ML-DFT-r2SCAN predicts that La2Mg2Rh4B in I4/mmm has a formation energy of -0.65 eV/atom.